Surrogate-model predictions

Q: What does estimated r²SCAN+rVV10 give for an I4/mmm TiH₂(101)/Pnma SrSnO₃(001) stack (remark: this method failed a lab check: work of separation)?
A: The work of separation is 2.06 J/m².

Task: estimate the estimated r²SCAN+rVV10 result for an Immm Ti₃B₄(001)/Pnma PdSi(011) stack.
Answer: work of separation 3.29 J/m²

Q: What does estimated r²SCAN+rVV10 give for P4/mmm CoPt(101) on C2/c Ta6S(001)?
A: The work of separation is 4.25 J/m².

Q: What does estimated r²SCAN+rVV10 give for a P6₄22 TaSi₂(0001)/I4/mmm Sr₄As₂O(101) stack (remark: this method failed a lab check: work of separation)?
A: The work of separation is 1.39 J/m².